compound	space group	case	method	remark	result
rhombohedral Pt3Te4(0001) grown on cubic BAs(110)	-	-	ML-r2SCAN+rVV10	this method failed a lab check	work of separation W_sep 0.47 J m-2
Ti0.42Hf0.3Nb0.18Si0.1O2.09 glass	-	-	ML-r2SCAN with HSE06's shift	a learned potential made the glass; this method failed a lab check	predicted band gap energy by the Tauc method 4.22 eV
largely disordered Re3Y on amorphous HfSiO4 with 2 O/nm² between them	-	-	ML-r2SCAN meta-GGA	a learned potential made the glass; this method failed a lab check	gate electrode EWF 3.91 eV
orthorhombic BiInO3(010)/orthorhombic FeSe2(101) heterojunction	-	-	ML-r2SCAN+rVV10 with HSE06 band edges	-	valence band step from FeSe2 to BiInO3 -1.60 eV
S0.53Si0.47 glass	-	-	ML-r2SCAN+rVV10	a learned potential made the glass	E-modulus 25.9 GPa
YMn6As4	P-6m2	-	ML-r2SCAN meta-GGA	-	G-modulus 48.9 GPa
HfSiS–1L TiS3 interface	-	-	ML-r2SCAN+rVV10	-	unrelaxed work of separation W_sep 0.33 J m-2
Rh3RuSi4	R3	-	ML-r2SCAN meta-GGA	-	predicted band-gap energy 0.00 eV
zirconium hafnium indium silicon oxynitride glass (Zr0.51Hf0.25In0.13Si0.11O1.222N0.475)	-	-	ML-r2SCAN with HSE06's shift	a learned potential made the glass; this method failed a lab check	predicted band gap energy by the Tauc method 3.50 eV
Sc16Mo15N48Se	R3	-	ML-r2SCANh	-	predicted band-gap energy 2.10 eV
Cu(O2)F2	P2/c	-	ML-r2SCAN+rVV10	without LO-TO splitting	top zone-centre optical mode 1784 cm⁻¹
hexagonal Li3P(0001) grown on orthorhombic Ag5SbS4(110)	-	-	ML-r2SCAN+rVV10	this method failed a lab check	work of separation W_sep 0.85 J m-2
Ag4Hg2Al3	P6_3/mmc	-	ML-r2SCAN meta-GGA	-	G-modulus 25.8 GPa
GaAl3N4	Pm	Si-on-N substitution (Si_N)	an ML model of the study of a defect (r2SCAN, against HSE06's band edges, with one trapped carrier's self-interaction removed)	further charges may be stable	defect formation energy at mid-gap under the most favorable growth conditions 7.50 eV
Ta5VC6	C2/m	-	ML-r2SCAN meta-GGA	-	intrinsic resistivity at 300 K 37.6 μΩ·cm
Mo2As3	Pmma	neutral As monovacancy (V_As), at the As-rich extreme	ML-r2SCAN meta-GGA	-	formation energy E_f 2.27 eV